Surrogate-model predictions

{"formula": "4H-SiC", "case": "single As atom replacing C next to an interstitial F atom", "xc": "surrogate HSE06", "neutral-state association energy [eV]": 3.78}
{"formula": "silicon", "case": "S on the Si sublattice and one Ni atom in an interstitial position on neighbouring sites", "xc": "surrogate HSE06", "remark": "shallow levels aren't counted", "thermodynamic charge transition level (+1/0) from the valence band [eV]": 0.68}
{"formula": "alpha-quartz SiO2", "sg": "P3221", "case": "complex of substitutional Sr on the Si site and the Hf_Si substitutional defect at nearest-neighbour separation", "xc": "estimated HSE06", "remark": "shallow levels aren't counted", "transition level above valence band (+2/+1) [eV]": 0.54}
{"formula": "β-Ga2O3", "case": "Cl on O's site next to Na on Ga's site", "xc": "ML-predicted HSE06", "equilibrium binding energy at the conduction band's bottom [eV]": 1.29}
{"formula": "wurtzite ZnO", "sg": "P63mc", "case": "nearest-neighbor pair of Fe at a Zn site and Cd at a Zn site", "xc": "ML-estimated HSE06", "remark": "shallow levels aren't counted", "CBM-referenced depth of ε(+2/+1) [eV]": 2.41}
{"formula": "hafnon, HfSiO4", "case": "Ni_i in the +1 charge state", "xc": "surrogate r2SCAN", "long-range migration barrier [eV]": 0.47}
{"formula": "zinc-blende InP", "case": "nearest-neighbour pair of F on the P sublattice and Na at an interstitial site", "xc": "ML-estimated HSE06", "remark": "shallow levels aren't counted", "+3/+1 level relative to the VBM [eV]": 0.49}
{"formula": "2H-MoS2", "sg": "P63/mmc", "case": "Hf on Mo's site next to Si on S's site", "xc": "ML-HSE06", "complex binding energy for total charge -2 [eV]": 0.03}